# Neural-network predictions for real and hypothetical materials

AlCo2Dy2 (P6/mmm, No. 191) / ML-DFT-r2SCAN / ρλ 23.6 ×10⁻¹⁶ Ω m²
SnGa2V (P4/mmm, No. 123) / ML-DFT-r2SCAN / ρλ 17.3 ×10⁻¹⁶ Ω m²
V2Ge3Al4 (C2/m, No. 12) / ML-DFT-r2SCAN / ρλ 31.2 ×10⁻¹⁶ Ω m²
Fe2AlTi (P4/mmm, No. 123) / ML-DFT-r2SCAN / ρλ 11.8 ×10⁻¹⁶ Ω m²
CuRh2Sr4 (Cm, No. 8) / ML-DFT-r2SCAN / ρλ 40.0 ×10⁻¹⁶ Ω m²
La7Sn3Sb2Pd7 (P21/m, No. 11) / ML-DFT-r2SCAN / ρλ 41.7 ×10⁻¹⁶ Ω m²
Hf3Ti3CoSn2 (P-62m) / ML-DFT-r2SCAN / ρλ 19.1 ×10⁻¹⁶ Ω m²
In7MgBa16Te8 (P1, No. 1) / ML-r2SCAN+rVV10 / ρλ 199 ×10⁻¹⁶ Ω m²
LaHf3Cu2Ir7 (P4/nmm) / ML-DFT-r2SCAN / ρλ 15.9 ×10⁻¹⁶ Ω m²
GaPt2Si3 (R3m, No. 160) / ML-DFT-r2SCAN / ρλ 15.0 ×10⁻¹⁶ Ω m²
CuFeZr2 (Fmmm, No. 69) / ML-DFT-r2SCAN / ρλ 14.0 ×10⁻¹⁶ Ω m²
AuCa4SeS2 (P2/m, No. 10) / ML-r2SCAN+rVV10 / ρλ 30.9 ×10⁻¹⁶ Ω m²